ML estimates for possibly hypothetical materials (not calculations).

[ML-r2SCAN+rVV10] interface between Bi (0001) and B-terminated TiB₂ (0001) (aluminium diboride structure) (remark: this method failed a lab check): work of separation (WoS) = 1.5 J/m²
[an ML model of the study of a defect (r2SCAN, against HSE06's band edges)] Y₂Te₃ (yttrium(III) telluride) (Fddd, no. 70), barium dopant on an yttrium site (remark: further charges may be stable): defect formation energy (DFE) with EF at the center of the band gap, under defect-favoring growth conditions = 1.1 eV
[ML-r2SCAN+rVV10] cubic NaCl (110)/cubic BaZrO₃ (100) (remark: this method failed a lab check): work of interfacial separation = 0.8 J/m²
[ML-DFT (r2SCAN)] amorphous 69.6La₂O₃–21.4TiO₂–8.9Al₂O₃ (mol%) (remark: a learned potential made the glass): dielectric constant κ (static) = 24